Task: estimate the ML-r²SCAN result for the a-Al₂O₃–crystalline W₃Ta interface (remark: a learned potential made the glass; this method failed a lab check).
Answer: effective work function 4.2 eV

Task: estimate the ML-G0W0 with spin-orbit coupling result for K₄SrI₆ [R3̄c].
Answer: predicted band gap 6.0 eV

Task: estimate the ML-r2SCAN+rVV10 result for amorphous Ga17Na11Te72 (remark: a learned potential made the glass).
Answer: Young's modulus 23 GPa

Q: What does ML-r²SCAN give for Sc3Ru3As2P [P-62m]?
A: The plasma frequency is 4.0 eV.

Q: What does ML-r2SCAN+rVV10 give for amorphous Al₀.₆₄Ba₀.₂Ca₀.₁₆O₁.₃₂ (remark: a learned potential made the glass)?
A: The density is 3.6 g/cm³.

Task: estimate the ML-r²SCAN result for the (C_N + N_C) defect complex in C₁₆H₉NO₆ [Pc] (charge: 0).
Answer: energy to exchange two nearby atoms 0.7 eV

Task: estimate the ML-HSE06 result for S vacancy in LaAg3P2S8 [C2/c] (remark: further charges may be stable).
Answer: transition level above valence band (+1/0) 0.6 eV

Task: estimate the ML-r²SCAN result for KCaVO₄ [P2₁2₁2₁] (remark: without LO-TO splitting).
Answer: highest zone-center phonon 913 cm-1

Q: What does ML-r2SCAN+rVV10 give for RbCsAg₂S₂ [P3̄m1]?
A: The hole mass is 0.6 m_e.

Task: estimate the ML-r2SCAN+rVV10 result for La₃H₈S₈N₃ [P2₁/c].
Answer: predicted band gap 2.8 eV

Task: estimate the ML-r2SCANh result for K2CdSiSe4 [I-42m].
Answer: static dielectric constant 8

Task: estimate the ML-r2SCAN+rVV10 result for amorphous Ge₀.₃₄Te₀.₅₅Se₀.₁₁ (remark: a learned potential made the glass).
Answer: density 5.2 g/cm³